Estimates, from a fitted model

ML-estimated forbidden gap [eV]
Cu2ZnSn0.85Ge0.15S4 | 1.6
Sn3CdRb2S8 | 2.4
GeSe0.99S0.01 | 1.2
Bi0.81Sb1.19S3 | 1.4
HgTlHoSe3 (Cmcm) | 1.7
ErSr2NbO6 | 3.9
Cu2Sn0.14Si0.86S3 | 2.1
CsNbW0.95Te0.05O6 | 3.4
Fe0.02Ga1.98O3 | 4.7
YPSe4 | 1.9
AlAs0.99V0.01 | 2.2
Cs2NiS2H4O2 | 2.9
MgRbAs | 1.2
NaNbIn0.0061Al0.0015O3 | 3.5
CdN0.04O0.96 | 2.4
NdAl0.3In2.7S6 | 1.5